Estimates, from a fitted model

# ML-estimated band gap [electronvolts]; ML-estimated melting point [K]
Sr2CdCoO6: 1.3 1428
PtSn2.7Ge0.3S8: 1.7 1031
Si11H2CI11 (P-1, no. 2): 2.0 556
Tl4CdBr6: 3.1 617
K0.05Pb0.95Se: 0.31 1300
KGeSb: 0.67 848
Rb2V2CoP2O12: 1.9 1130
Sr2Ni0.9Mg0.1MoO6: 2.1 2002